Surrogate-model predictions

- Re(0001) on Zr-ended SrZrO3(101) (orthorhombic perovskite structure): ML-r²SCAN+rVV10 (remark: this method failed a lab check: a work of adhesion's change between two substrates) work of interfacial separation per unit area 1.52 J/m2
- TiAl(101) on PbF2(110) (fluorite structure): ML-r²SCAN+rVV10 (remark: this method failed a lab check: a work of adhesion's change between two substrates) work of interfacial separation per unit area 1.31 J/m2
- Pd₃B (110)/TiSi₂ (111) [Fddd]: ML-r²SCAN+rVV10 interface separation energy 3.3 J/m2
- MnP-structured PdSi (011) with a Nb (110) overlayer: ML-r²SCAN+rVV10 (remark: this method has passed no lab check, and failed one on pairs that react) work of interfacial separation per unit area 3.57 J/m2
- CoPt (100)/Ru₇B₃ (112̄0): ML-r²SCAN+rVV10 interface separation energy 4.76 J/m2
- tetragonal YSi₂ (001)/InGa₃N₄ (010) [wurtzite (11-20)]: ML-r²SCAN+rVV10 (remark: this method failed a lab check: work of separation) interface separation energy 1.99 J/m2
- Sn (110)/Ti₃O (101̄1): ML-r²SCAN+rVV10 interface separation energy 3.16 J/m2
- Fm-3m Ag(110) on I4/m Nb5Se4(100): ML-r²SCAN+rVV10 interface separation energy 0.78 J/m2
- Bi (0001)/Ni₂In₃ (101̄0): ML-r²SCAN+rVV10 interface separation energy 1.08 J/m2
- cubic BN (110)/SrMg₂As₂ (101̄1): ML-r²SCAN+rVV10 interface separation energy 0.58 J/m2
- SrPd₂ (110)/InSb (110): ML-r²SCAN+rVV10 (remark: this method failed a lab check: work of separation) interface separation energy 1.67 J/m2
- Ru₂Si (100)/YGa₂ (0001): ML-r²SCAN+rVV10 interface separation energy 4.17 J/m2
- cubic GaN (111)A/ZrS₂ (0001): ML-r²SCAN+rVV10 interface separation energy 1.27 J/m2
- B-terminated aluminium diboride-structured ScB₂ (0001) with a Bi (0001) overlayer: ML-r²SCAN+rVV10 (remark: this method has passed no lab check, and failed one on pairs that react) work of interfacial separation per unit area 1.57 J/m2
- CoGa (110)/ScNi₂ (111): ML-r²SCAN+rVV10 interface separation energy 3.95 J/m2
- Pnma YScO3(100) on Fm-3m HgF2(110): ML-r²SCAN+rVV10 interface separation energy 2.2 J/m2
- Ti₈Se₃ (201̄)/VP (101̄0): ML-r²SCAN+rVV10 interface separation energy 4.24 J/m2
- MgO₂H₂ (0001)/GaSb (111)A: ML-r²SCAN+rVV10 interface separation energy 0.28 J/m2
- Fm-3m Ag(100) on Fm-3m LaTe(100): ML-r²SCAN+rVV10 interface separation energy 1.19 J/m2
- P4/mmm CoPt(101) on Cmcm InPO4(010): ML-r²SCAN+rVV10 (remark: this method failed a lab check: work of separation) interface separation energy 0.78 J/m2
- SrNb₄O₆ (001)/RuS₂ (100): ML-r²SCAN+rVV10 (remark: this method failed a lab check: work of separation) interface separation energy 1.51 J/m2
- LaRh₂ (111)/SiS₂ (100): ML-r²SCAN+rVV10 (remark: this method failed a lab check: work of separation) interface separation energy 1.94 J/m2
- SrPd₅ (101̄0)/ilmenite-type CaSnO₃ (011̄2): ML-r²SCAN+rVV10 (remark: this method failed a lab check: work of separation) interface separation energy 1.36 J/m2
- HfRu (110)/TmTl (111): ML-r²SCAN+rVV10 interface separation energy 2.81 J/m2